A fitted model's guesses for materials that may not exist (not first-principles results).

Within ML-r²SCAN+U, orthorhombic CuGeF3 (space group Pmn21, No. 31) is found to have a heat of formation of -1.84 eV atom⁻¹.
orthorhombic ZnNi3S4 (space group Pmmm, No. 47) was studied in ML-r²SCAN+rVV10, where its heat of formation equals -0.49 eV atom⁻¹.
monoclinic LiMgSSi2N5 (space group P21, No. 4) was studied in ML-r2SCAN, where its r2SCAN high-frequency relative permittivity equals 4.07.
Within ML-r2SCAN, amorphous strontium silicon tantalum titanium oxide (Si/(Sr+Si+Ta+Ti) = 0.28, Ta/(Sr+Si+Ta+Ti) = 0.28, Ti/(Sr+Si+Ta+Ti) = 0.09) (remark: a learned potential made the glass) is found to have a formation energy per atom (ΔEf) of -3.13 eV atom⁻¹.
amorphous Sb-Ti (11 at.% Ti, balance Sb) was studied in ML-r²SCAN+rVV10 (remark: a learned potential made the glass), where its formation energy per atom (E_form) equals 0.05 eV atom⁻¹.
Within ML-r²SCAN+rVV10, P63/mmc Ti2AlC(0001) on Cmcm BaPdS2(110) (remark: this method failed a lab check) is found to have a W_sep of 3.77 J m⁻².
Within ML-r2SCAN, a (221) slab of orthorhombic ScHf3 (space group Cmcm, No. 63) is found to have a surface energy σ of 1.91 J m⁻².
Within ML-r²SCAN with HSE06 band edges, Sb on As's site in ZnSiAsSb (space group I212121) (in the growth that favours it most) (remark: further charges may be stable) is found to have a midgap formation energy of 0.02 eV.
orthorhombic CrB2O6 (space group Cmce, No. 64) was studied in ML-r²SCAN+rVV10, where its electron effective mass m* equals 3.3 m_e.
TbHg(100) [Pm-3m]/AlInN2(010) [Pmc21] [wurtzite (10-10)] was studied in ML-r²SCAN+rVV10 with HSE06 band edges (remark: this method failed a lab check; 4f levels left out), where its barrier height ΦBn equals 0.46 eV.
ScAl3(111) [Pm-3m]/SnO2(101) [P42/mnm] was studied in ML-r²SCAN+rVV10 (remark: this method failed a lab check), where its W_sep equals 3.23 J m⁻².
Within ML-r²SCAN+rVV10 with HSE06 band edges, substitutional La on the Sr site in orthorhombic SrYCuTe3 (space group Pnma, No. 62) (remark: further charges may be stable) is found to have a trap level Et − Ev (+/0) of 1.20 eV.
trigonal ZnNbF6 (space group P-31c, No. 163) was studied in ML-HSE06, where its predicted VBM–CBM gap equals 2.32 eV.
Within an ML model of a dielectric-dependent hybrid + SOC, the junction between PbTiO3 and BaTiO3, (001) orientation, at the in-plane lattice constant of SrTiO3 (remark: this method failed a lab check) is found to have a band offset VBM(PbTiO3) − VBM(BaTiO3) of 0.89 eV.
orthorhombic Rh3PdGa4 (space group Pmmm, No. 47) was studied in ML-r2SCAN, where its heat of formation equals -0.66 eV atom⁻¹.
Within ML-RPBE, a (0001) slab of rhombohedral ScAlCo2 (space group R-3m, No. 166) is found to have a DFT-RPBE OH adsorption energy of -1.43 eV.